Values estimated by a neural network.

A Na-for-Sr substitution in trigonal Hf5PtSr6I36 [P321] was studied in an ML model of the study of a defect (r2SCAN+rVV10, against HSE06's band edges, with one trapped carrier's self-interaction removed) (remark: further charges may be stable), where its ΔEf of the defect at midgap under optimal growth conditions for its formation equals 0.50 eV.
Within ML-r2SCAN+D4, a monoclinic Ga2La8Ge(31-1) slab [C2/m] is found to have a work function φ of 2.97 eV.
Within ML-r2SCAN, from the Fermi surface, trigonal Sr2C7N2 [P-3m1] is found to have a mean plasma frequency of 3.99 eV.
YSc2Fe [P4/mmm] was studied in ML-r2SCAN, from the Fermi surface, where its mean plasma frequency equals 3.49 eV.
the CsO(101) (Immm)/CsS(011) (Immm) interface, coincidence cell 3 was studied in ML-r2SCAN+rVV10 with HSE06 band edges, where its valence band offset (CsO relative to CsS) equals 0.53 eV.
Within ML-r²SCAN, glassy Si23.2Ta11.4Ti1.1O38.6N25.7 (remark: a learned potential made the glass) is found to have a formation energy of -2.08 eV per atom.
The (22-1) surface of Mg3Hg8Se5S6 [C2/c] was studied in ML-r²SCAN, where its valence band maximum below the vacuum level equals 5.83 eV.
Within ML-r2SCAN+rVV10 with HSE06 band edges, an Al-for-Si substitution in monoclinic GeSiS3 [P21/c] (growth conditions most conducive to defect formation) (remark: further charges may be stable) is found to have a formation energy for EF in the middle of the band gap of 0.04 eV.
Within ML-r2SCAN+rVV10, amorphous C43Al29Mg28 oxide (remark: a learned potential made the glass) is found to have a density of 2.95 g/cm^3.
Within ML-HSE06 with spin–orbit coupling, an In0.4375Ga0.5625As0.3125P0.6875/Al0.4375In0.5625As heterostructure, coherently strained to (110)-oriented GaAs (remark: this method failed a lab check) is found to have a valence band offset (In0.4375Ga0.5625As0.3125P0.6875 relative to In0.5625Al0.4375As) of -0.26 eV.
Within ML-r2SCAN+rVV10, the Pt–Te antisite pair in moncheite (PtTe2) (charge: 0) is found to have a formation energy of a close antisite pair of 2.39 eV.
GaPO4(01−12) (berlinite structure) with a Cu(111) overlayer was studied in ML-r2SCAN+rVV10 with HSE06 band edges, where its φBn equals 2.51 eV.
glassy germanium-arsenic-tellurium (12 at.% Ge, 31 at.% As and 57 at.% Te) was studied in an ML model of a learned potential, where its density equals 5.25 g/cm^3.
glassy gallium-germanium-tellurium (26 at.% Ga, 17 at.% Ge and 57 at.% Te) was studied in ML-r²SCAN (remark: a learned potential made the glass), where its static relative permittivity εr equals 18.1.
a monoclinic Bi2Ca3Ba(201) slab [C2/m] was studied in ML-r²SCAN, where its work function φ equals 2.30 eV.
Within ML-r²SCAN, the dilute limit of Co doping in cubic Ca [Im-3m] is found to have a solution energy E_sol (elemental solute reference) of 1.10 eV.
Ca2CdZnTi4O12 [Pmmn] was studied in ML-r²SCAN, where its incompressibility equals 172 GPa.
Within ML-HSE06, an orthorhombic Nd2LiHO3(101) slab [Immm] (from the bulk band edges) (remark: 4f levels left out) is found to have a valence band maximum below the vacuum level of 5.24 eV.
a Ga0.5625In0.4375P/Al0.8125Ga0.1875As0.625P0.375 heterostructure, coherently strained to (110)-oriented AlAs0.5P0.5 was studied in ML-HSE06 with spin–orbit coupling (remark: this method failed a lab check), where its conduction band offset (Al0.8125Ga0.1875As0.625P0.375 relative to In0.4375Ga0.5625P) equals -0.20 eV.
Within ML-r2SCAN with HSE06 band edges, a Te-for-As substitution in monoclinic BeSiAsP [Cc] (growth conditions most conducive to defect formation) (remark: further charges may be stable) is found to have a formation energy for EF in the middle of the band gap of 0.96 eV.
triclinic RuNa4O4 [P-1] (temperature: 300) was studied in ML-r²SCAN, where its isotope-pure κph at room temperature, averaged over directions (BTE, r2SCAN) equals 3.4 W/mK.
Within ML-r2SCAN+rVV10, amorphous B60Si22K18 oxide (remark: a learned potential made the glass) is found to have a formation energy of -2.63 eV per atom.
Within ML-r2SCAN+rVV10 with HSE06 band edges, a Hf3Ge2(110) (P4/mbm) contact to ScAlO3(100) (Pnma) (remark: this method failed a lab check) is found to have a φBn of 1.89 eV.
Within ML-r²SCAN, glassy Al21Ti15.8O63.2 (remark: a learned potential made the glass) is found to have a static relative permittivity εr of 16.0.
Within ML-r2SCAN with HSE06's shift, glassy aluminum-germanium-antimony-sulfur (6 at.% Al, 29 at.% Ge, 12 at.% Sb and 53 at.% S) (remark: a learned potential made the glass; this method failed a lab check) is found to have an estimated optical band gap Eg from the Tauc plot of 1.25 eV.
Within ML-HSE06, rhombohedral Bi2LaCaLi7P2 [R3] is found to have an estimated band gap of 1.23 eV.
Within ML-r2SCAN+U, a monoclinic Mn2Li3SbO6(010) slab [C2/m] (from the bulk band edges) is found to have a valence band maximum below the vacuum level of 4.61 eV.
Within ML-r2SCAN+rVV10, a monoclinic SrCO3(001) slab [P21/m] is found to have a valence band maximum below the vacuum level of 5.81 eV.
Within ML-r²SCAN, WPd2Rh [Immm] is found to have a G of 114 GPa.
Within ML-HSE06 with spin–orbit coupling, a ZnTe0.25S0.75/GaAs heterostructure, coherently strained to (001)-oriented Al0.1875Ga0.8125As0.125P0.875 (remark: this method failed a lab check) is found to have a valence band offset (ZnS0.75Te0.25 relative to GaAs) of -0.77 eV.
Within ML-r2SCAN+rVV10, glassy Sn25.9Mg5.4In2.9Ga1.8O64.1 (remark: a learned potential made the glass) is found to have a formation energy of -1.90 eV per atom.
Within ML-r²SCAN, HfNbCdBiO7 [P-1] is found to have an electron effective mass of 1.34 m₀.